Estimated by a model fitted to DFT

Task: estimate the ML-estimated r²SCAN+rVV10 result for the interface between Rh(111) and wurtzite-structured ZnO(11−20) (remark: this method failed a lab check: a work of adhesion's change between two substrates).
Answer: work of separation W_sep 1.69 J/m2

Task: estimate the ML-estimated r²SCAN+rVV10 result for Fm-3m BaO(100) on Fm-3m SrF2(110).
Answer: work of separation W_sep 0.92 J/m2

Task: estimate the ML-estimated r²SCAN+rVV10 result for Ge(111)/KDyS2(0001).
Answer: work of separation W_sep 0.33 J/m2

Q: What does ML-estimated r²SCAN+rVV10 give for Ti5Al2C3(0001)/Cr3C(010)?
A: The work of separation W_sep is 5.5 J/m2.

Q: What does ML-estimated r²SCAN+rVV10 give for LaS(100)/AgCl(110) (remark: this method failed a lab check: work of separation)?
A: The work of separation W_sep is 1.34 J/m2.

Task: estimate the ML-estimated r²SCAN+rVV10 result for Pt3Si(11-1)/Ti2N(110).
Answer: work of separation W_sep 5.44 J/m2

Task: estimate the ML-estimated r²SCAN+rVV10 result for TbHg(100)/YNi2(100).
Answer: work of separation W_sep 3.28 J/m2

Task: estimate the ML-estimated r²SCAN+rVV10 result for WC(10-10)/TiIr3(100).
Answer: work of separation W_sep 5.67 J/m2

Q: What does ML-estimated r²SCAN+rVV10 give for Pm-3n Nb3Pt(100) on P-3m1 MgCl2(0001) (remark: this method failed a lab check: work of separation)?
A: The work of separation W_sep is 0.4 J/m2.

Q: What does ML-estimated r²SCAN+rVV10 give for ZrB2(10-11)/RuAl2(001) (remark: this method failed a lab check: work of separation)?
A: The work of separation W_sep is 3.37 J/m2.

Task: estimate the ML-estimated r²SCAN+rVV10 result for Fm-3m Mg2Si(110) on Fm-3m BaSe(100).
Answer: work of separation W_sep 0.48 J/m2

Q: What does ML-estimated r²SCAN+rVV10 give for LuPd(110)/ZrTe(11-20)?
A: The work of separation W_sep is 1.81 J/m2.

Task: estimate the ML-estimated r²SCAN+rVV10 result for CuTe(001)/YPO4(110) (remark: this method failed a lab check: work of separation).
Answer: work of separation W_sep 0.24 J/m2

Q: What does ML-estimated r²SCAN+rVV10 give for TaB(001)/monoclinic MoTe2(001)?
A: The work of separation W_sep is 1.4 J/m2.

Q: What does ML-estimated r²SCAN+rVV10 give for AuZn(110)/Ag(110)?
A: The work of separation W_sep is 2.08 J/m2.

Q: What does ML-estimated r²SCAN+rVV10 give for cubic C(111)/Na2S(110)?
A: The work of separation W_sep is 1.01 J/m2.